Surrogate-model predictions

Q: What does surrogate HSE06 give for Li on the Hf sublattice adjacent to S at a site normally held by O in monoclinic HfO2?
A: The energy lowering upon pairing, Li_Hf(-1) + S_O(+4) → Li_Hf–S_O(+3) is 5.73 eV.

Task: estimate the ML-HSE06 result for the nearest-neighbour configuration of Pt at a site normally held by Si and Se at a site normally held by Si in 3C-SiC.
Answer: reaction energy gain for Pt_Si(-1) + Se_Si(+2) → Pt_Si–Se_Si(+1) 0.99 eV